a-In$_{18.3}$Ga$_{10.7}$Sn$_{9.2}$O$_{61.8}$ / ML-r2SCAN+rVV10 (remark: a learned potential made the glass) / energy of formation -1.83 eV/atom
a-Ta$_{13.7}$Nb$_{7.9}$Si$_{4.6}$Al$_{4.3}$O$_{69.6}$ / ML-r2SCAN+rVV10 (remark: a learned potential made the glass) / energy of formation -2.97 eV/atom
a-Si$_{30.1}$Y$_{5.1}$Zr$_{3.9}$O$_{31.7}$N$_{29.3}$ / ML-r2SCAN+rVV10 (remark: a learned potential made the glass) / energy of formation -2.17 eV/atom
cobalt-iron-tantalum-boron metallic glass (59 at.% Co, 13 at.% Fe, 5 at.% Ta and 23 at.% B) / ML-r²SCAN (remark: a learned potential made the glass) / energy of formation -0.02 eV/atom